Surrogate-model predictions

BeO (P63mc), Cl migration by the vacancy mechanism, wurtzite, on O's site, paired with a vacancy of O, charge +1
functional: surrogate r2SCAN
rate-limiting migration barrier: 5.67 eV

GaSb, interstitially diffusing B in charge state 0, zinc-blende
functional: ML-predicted r2SCAN
migration barrier: 0.79 eV

hafnon, HfSiO4, Se on O moving with a neighbouring V_O with charge 0
functional: ML-estimated r2SCAN
long-range migration barrier: 4.23 eV

YF3 (Pnma), interstitial Co atoms in the +1 charge state, orthorhombic
functional: estimated HSE06
diffusion barrier: 1.32 eV

Al2O3 (R-3c), interstitial Cu with charge 0, corundum
functional: estimated r2SCAN
kinetic barrier to long-range diffusion: 1.49 eV

SiGe (F-43m), diffusing P interstitials with charge 0, ordered zinc-blende
functional: estimated r2SCAN
activation energy for migration: 0.53 eV

HfO2 (Pca21), Ru_i [+3], polar orthorhombic
functional: ML-estimated HSE06
migration barrier: 3.41 eV

bixbyite Y2O3, Te interstitial in the +6 charge state
functional: ML-predicted r2SCAN
kinetic barrier to long-range diffusion: 2.67 eV

bulk 2H-WSe2, +2 state of Be on interstitial sites
functional: estimated HSE06
activation energy for migration: 0.93 eV

AlN (P63mc), Fe on interstitial sites with charge +3, wurtzite
functional: surrogate HSE06
migration barrier: 2.05 eV

ZnTe (F-43m), 0 state of the C_Te-V_Te pair, zinc-blende
functional: ML-predicted HSE06
migration barrier: 1.9 eV

ZnSe (F-43m), W migration by the interstitial mechanism, zinc-blende, charge +2
functional: ML-predicted r2SCAN
kinetic barrier to long-range diffusion: 1.21 eV

crystalline InGaZnO4, with Ga and Zn ordered in rows, interstitial W carrying total charge +3
functional: ML-predicted r2SCAN
migration barrier: 1.23 eV

GaP (F-43m), -1 state of N(P) diffusing via V(P), zinc-blende
functional: ML-HSE06
migration barrier: 2.74 eV

AlAs (F-43m), N interstitial carrying total charge +2, zinc-blende
functional: surrogate r2SCAN
activation energy for migration: 1.69 eV

Ge, Sb in interstitial configuration [-1], diamond-cubic
functional: ML-r2SCAN
long-range migration barrier: 0.91 eV